Estimated by a model fitted to DFT

Crystal, Theory, Remark, Work of separation [J/m²]
cubic BaSe(100) on a chalcopyrite CaGeN₂(001) substrate, ML-r2SCAN+rVV10, -, 0.77
P-6m2 MoC(11-20) on P-4m2 InGaP2(100) [zincblende (110)], ML-r2SCAN+rVV10, this method failed a lab check: work of separation, 2.2
hexagonal C(0001) on a cubic SrTl(111) substrate, ML-r2SCAN+rVV10, -, 0.69
P63/mcm Zr5Al3C(10-10) on I-42d AgAlSe2(110), ML-r2SCAN+rVV10, this method failed a lab check: work of separation, 1.81
orthorhombic NbB(111) on a hexagonal Ru(101̄0) substrate, ML-r2SCAN+rVV10, -, 5.48
Fd-3m PrPt2(111) on Cmc21 Mg2PN3(100), ML-r2SCAN+rVV10, this method failed a lab check: work of separation, 2.04
cubic LaPd₃(100) on a cubic CsCl(100) substrate, ML-r2SCAN+rVV10, this method failed a lab check: work of separation, 0.61
Fddd TiGe2(010) on P42/mnm FeGa3(001), ML-r2SCAN+rVV10, this method failed a lab check: work of separation, 2.29
pyrite-type PdSb₂(100) on a tetragonal MnGa(001) substrate, ML-r2SCAN+rVV10, -, 2.36
Os(0001) in contact with Ti-ended Ti₃SiC₂(0001), ML-r2SCAN+rVV10, "this method has passed no lab check, and failed one on pairs that react", 5.7
anti-ThCr2Si2-type Gd₂BiO₂(001) on a cubic Hg₃S₂Cl₂(100) substrate, ML-r2SCAN+rVV10, this method failed a lab check: work of separation, 2.79
Co(0001) in contact with TiAl-ended Ti₃AlC(001), ML-r2SCAN+rVV10, "this method has passed no lab check, and failed one on pairs that react", 3.69